Predictions of a model fitted to DFT.

crystal & symmetry & method & formation energy per atom [eV/atom] \\
\hline
Bi1 Cs2 O6 Pu1 & C2/m, no. 12 & ML-r²SCAN+U & -2.06 \\